# Learned estimates of DFT results for known or invented materials

## rhombohedral InF3(01-12) with a cubic Cu(110) overlayer
ML-r2SCAN+rVV10 results
shortest distance across: 1.96 Å

## cubic MgSe(100) with an orthorhombic BaI2(100) overlayer
ML-r2SCAN+rVV10 results
shortest distance across: 3.02 Å

## F-43m GaN(110) on R-3m SrCN2(01-12)
ML-r2SCAN+rVV10 results
shortest distance across: 2.05 Å

## rhombohedral RbLuSe2(0001) with a cubic Ti3AlC(100) overlayer
ML-r2SCAN+rVV10 results
shortest distance across: 3.53 Å

## hexagonal Na3P(0001) with a hexagonal BeO(10-10) overlayer, lattice match 2
ML-r2SCAN+rVV10 results
shortest distance across: 2.26 Å

## rhombohedral Bi2Te3(0001) with an orthorhombic Nb5B6(010) overlayer
ML-r2SCAN+rVV10 results
shortest distance across: 2.70 Å

## P4/nmm TaMoN(001) on I4/mcm KN3(100)
ML-r2SCAN+rVV10 results
shortest distance across: 2.30 Å

## cubic BP(100) with a cubic InTe(111) overlayer
ML-r2SCAN+rVV10 results
shortest distance across: 2.39 Å

## orthorhombic AlGaN2(010) [wurtzite (10-10)] with a rhombohedral Ca2AsI(0001) overlayer
ML-r2SCAN+rVV10 results
shortest distance across: 2.95 Å

## cubic Mo(110) with a cubic YbHg(110) overlayer
ML-r2SCAN+rVV10 results
shortest distance across: 2.85 Å

## orthorhombic BaTiO3(010) with a hexagonal Os(0001) overlayer
ML-r2SCAN+rVV10 results
shortest distance across: 2.03 Å

## tetragonal CuGaS2(101) with a hexagonal Mg(0001) overlayer
ML-r2SCAN+rVV10 results
shortest distance across: 2.42 Å

## P-3m1 HfTe2(0001) on I4/mmm Bi2O2Se(101)
ML-r2SCAN+rVV10 results
shortest distance across: 3.39 Å

## cubic AlAs(110) with a cubic Li3NbO4(100) overlayer
ML-r2SCAN+rVV10 results
shortest distance across: 1.82 Å

## tetragonal LaOF(001) with a hexagonal Co(0001) overlayer
ML-r2SCAN+rVV10 results
shortest distance across: 2.07 Å

## tetragonal LaSF(001) with a tetragonal NbRu(101) overlayer
ML-r2SCAN+rVV10 results
shortest distance across: 2.44 Å

## cubic BeS(110) with a tetragonal Cu2ZnGeTe4(001) overlayer
ML-r2SCAN+rVV10 results
shortest distance across: 2.33 Å

## cubic Cu(111) with a cubic TiC(100) overlayer, lattice match 3
ML-r2SCAN+rVV10 results
shortest distance across: 2.03 Å

## SiO2(001) (P4_12_12) with a tetragonal PrOBr(001) overlayer
ML-r2SCAN+rVV10 results
shortest distance across: 2.23 Å

## hexagonal InGaO3(11-20) with an orthorhombic MgTi2O5(023) overlayer
ML-r2SCAN+rVV10 results
shortest distance across: 1.88 Å

## tetragonal SrZnF4(001) with a cubic Y3Al5O12(110) overlayer
ML-r2SCAN+rVV10 results
shortest distance across: 1.74 Å

## cubic AlP(110) with a cubic CuS2(110) overlayer
ML-r2SCAN+rVV10 results
shortest distance across: 2.18 Å

## P6/mmm AlB2(10-12) on Pnma YAlO3(110), fit 2
ML-r2SCAN+rVV10 results
shortest distance across: 1.68 Å

## P63/mmc Ta3AlC2(0001) on Ama2 Sr2SnS4(010)
ML-r2SCAN+rVV10 results
shortest distance across: 2.44 Å